Rough figures, taken from calculations and perturbed at random

Formula, Space group, System, Functional, Remark, Thermodynamic +2/+1 level above the valence band [eV]
HfO2, Pca21, yttrium in place of one hafnium atom beside silicon on the hafnium site, approximate HSE06, the host may rearrange around Si_Hf–Y_Hf(+1); the host may rearrange around Si_Hf–Y_Hf(+2), 0.01